1. rubidium bismuth tungsten oxide (RbBiW2O8) (space group P-3m1): ML-DFT (r2SCAN) incompressibility 28.8 GPa
2. NbTaPt2Sn2 intermetallic (space group Pmn21): ML-DFT (r2SCAN) incompressibility 167 GPa